TaRu in contact with amorphous ZrO2
functional: ML-r²SCAN
remark: a learned potential made the glass
work of adhesion Wad for rigid separation: 3.3 J/m2

tetragonal SrZnPF [P4/nmm], V_Sr^{0}, Sr-rich
functional: ML-r²SCAN
formation energy E_f: 5.8 eV